Machine-learning estimates, not calculations

Formula	Symmetry	System	Method	Remark	Result
3C-SiC	-	nearest-neighbor pair of oxygen on the silicon site and beryllium substituting for silicon	ML-estimated HSE06	shallow levels aren't counted	0/-1 level, VBM-referenced 1.74 eV
wurtzite GaN	P63mc	first-neighbour pair formed by the Sn-on-Ga substitution and an interstitial Li atom	estimated HSE06	shallow levels aren't counted	E(+2/0) − E_VBM 3.04 eV
rhombohedral LaAlO3	-	nearest-neighbor pair of magnesium on the aluminum site and a gallium atom occupying an aluminum site	ML-predicted HSE06	shallow levels aren't counted	E(+2/+1) − E_VBM 0.11 eV
monoclinic ZrO2	-	Ta on Zr's site next to Ti on Zr's site	surrogate HSE06	shallow levels aren't counted	+2/+1 ionization level above the VBM 0.21 eV
α-Al2O3	-	Fe on Al's site next to a vacancy of Al	ML-predicted HSE06	shallow levels aren't counted	position of the -1/-2 level above the VBM 1.89 eV
α-CaF2	-	N on F's site next to Si on Ca's site	ML-HSE06	shallow levels aren't counted	ε(+1/0) referenced to the valence band edge 3.8 eV
zinc-blende GaAs	-	Cl in place of one As atom paired with N substituting for As	surrogate HSE06	shallow levels aren't counted	position of the +2/+1 level above the VBM 0.88 eV
cubic Sc2O3	Ia-3	nearest-neighbour configuration of a single Zn atom replacing Sc and N at a site normally held by O	ML-estimated HSE06	shallow levels aren't counted	(+2/+1) level measured from the valence band maximum 2.03 eV
silicon	-	P_Si-Cr_i pair	ML-estimated HSE06	shallow levels aren't counted	ε(+2/+1) above the valence band maximum 0.57 eV
zinc-blende AlAs	F-43m	one H atom in an interstitial position next to the As monovacancy	ML-HSE06	shallow levels aren't counted	ε(+2/0) referenced to the valence band edge 0.83 eV
c-BN	-	Be interstitial with Sn at a site normally held by B as its nearest neighbour	estimated HSE06	shallow levels aren't counted	location of ε(+3/+1) above the valence band edge 2.71 eV
HfZrO4	Pc	Ta on Zr's site next to interstitial H, an ordered alloy	estimated HSE06	shallow levels aren't counted	transition level above valence band (+2/0) 3.77 eV
cuprite Cu2O	-	extra, interstitial manganese atom beside a magnesium atom occupying a copper site	estimated HSE06	shallow levels aren't counted	ε(+1/0) above the valence band maximum 1.45 eV
w-AlN	-	Sc_Al-Sn_Al complex	estimated HSE06	shallow levels aren't counted	energy of the +1/-1 transition above the valence band top 4.36 eV
polar orthorhombic HfO2	Pca21	B at a Hf site next to Mg in place of one Hf atom	ML-predicted HSE06	shallow levels aren't counted	(0/-1) level measured from the valence band maximum 1.29 eV
zinc-blende ZnSe	F-43m	B on Zn's site next to interstitial Fe	estimated HSE06	shallow levels aren't counted	+2/+1 level relative to the VBM 1.17 eV